Within ML-DFT-r2SCAN, the (1 1 2) surface plane of Lu2ZnPtO6 (space group No. 14) is found to have an ionization energy of 5.8 eV.
MgRu2Au (space group No. 99) was studied in ML-DFT-r2SCAN, where its plasma frequency equals 4.3 eV.
Within ML-r2SCAN+U, CuAl2O4 (space group No. 51) is found to have an estimated band gap of 1.9 eV.
Within ML-DFT-r2SCAN, W3AgB3 (space group No. 63) is found to have a plasma frequency of 3.8 eV.
The point defect Gd_Ca in Ba2Ca(BO3)2 (space group No. 12) (at the chemical potential limit most favorable to the defect) was studied in ML-r2SCAN with HSE06 band edges (remark: further charges may be stable), where its formation energy with Fermi level in mid gap equals -1.2 eV.
PdBi2 on Si(111), with segregated Al was studied in ML-DFT-r2SCAN, where its interface energy equals 0.4 J/m².
Within ML-HSE06 + spin-orbit coupling, Si/In0.0625Al0.9375As0.3125P0.6875, pseudomorphic on Ge(001) (remark: this method failed a lab check) is found to have an electron barrier from the first layer into the second of 0.5 eV.
The (1 1 0) surface plane of Cd2In4SiNi2Ag2Sn (space group No. 42) was studied in ML-r2SCAN+rVV10, where its surface energy equals 0.9 J/m2.
The point defect Br_S in CuMg2InS4 (space group No. 121) was studied in ML-r2SCAN with HSE06 band edges (remark: further charges may be stable), where its transition level above valence band (+1/0) equals 2.1 eV.
Within ML-GW (G₀W₀@HSE06), Nb3V2AsO9 (space group No. 2) is found to have an estimated band gap of 1.3 eV.
Within ML-DFT-r2SCAN, TiVWMo (space group No. 216) is found to have a shear modulus of 60 GPa.
Within an ML model of a dielectric-dependent hybrid + spin-orbit coupling, β-Al0.25In0.25Ga1.5O3/β-In0.25Ga1.75O3 on β-Al0.25In0.25Ga1.5O3(−201) (remark: this method failed a lab check) is found to have an electron barrier from the first layer into the second of -0.1 eV.
Within ML-r2SCAN, quasi-harmonic to first order, PdIr3 (space group No. 139) is found to have a mean linear thermal expansion at 300 K by r2SCAN of 8 10⁻⁶/K.
Ga4Cu4SeS7 (space group No. 70) was studied in ML-DFT-r2SCAN, where its hole mass equals 1.0 m_e.
Within ML-DFT-r2SCAN, the (0 0 1) surface plane of InTi2Co3 (space group No. 123) is found to have a work function of 4.0 eV.
Ti3NbAl3 (space group P63/m) was studied in ML-DFT-r2SCAN, where its plasma frequency equals 1.9 eV.
Within ML-r2SCAN+rVV10, amorphous C57Ga22Al21 oxide (remark: a learned potential made the glass) is found to have a formation energy of -2.3 eV/atom.
Within an ML model of a dielectric-dependent hybrid + spin-orbit coupling, NaNbO3/LaScO3, pseudomorphic on KTaO3(001) (remark: this method failed a lab check) is found to have an electron barrier from the first layer into the second of 3.0 eV.
TiMnCoPt (space group No. 47) was studied in ML-rev-vdW-DF2, where its estimated band gap equals 0.0 eV.
Within ML-DFT-HSE06, the point defect F_O in YP5O14 (space group No. 15) (remark: further charges may be stable) is found to have a transition level above valence band (0/-1) of 4.4 eV.
Tl2BaPuTe4 (space group No. 121) was studied in ML-HSEsol (remark: without LO-TO splitting), where its top optical phonon equals 149 cm-1.
SrHg3(SeH)Se3Cl (space group No. 11) was studied in ML-HSE06+D3, where its estimated band gap equals 1.8 eV.
Within ML-r2SCAN+rVV10 with HSE06 band edges, Fm-3m KCl(110) on Fm-3m Li2Se(110), fit 2 is found to have a valence offset (film less substrate) of -2.9 eV.
YTaO4 (space group Pnna) was studied in ML-DFT-r2SCAN, where its mean linear thermal expansion at 300 K equals 6 ppm/K.